Estimates for ideal, clean interfaces

Formula & Functional & Remark & Work of separation [J/m²] \\
\hline
Fm-3m PbTe(111) on Cmme Pb2OClF(111) & estimated r2SCAN+rVV10 & - & 0.34 \\
LaRh(111) deposited on HoMg(100) & estimated r2SCAN+rVV10 & - & 1.98 \\
PrScO$_3$(001) deposited on K$_2$Te(110) & estimated r2SCAN+rVV10 & - & 0.7 \\
ScSi(111) deposited on Pt(110) & estimated r2SCAN+rVV10 & - & 4.76 \\
P63/mmc Ho(10-10) on Pnnm FeP2(001) & estimated r2SCAN+rVV10 & this method failed a lab check: work of separation & 3.76 \\
PtGe(001) deposited on TbZn(110) & estimated r2SCAN+rVV10 & - & 2.69 \\
OsAl$_2$(001) deposited on ZnCl$_2$(110) & estimated r2SCAN+rVV10 & - & 0.96 \\
LiOH(001) deposited on t-ZrO$_2$(001) & estimated r2SCAN+rVV10 & - & 0.74 \\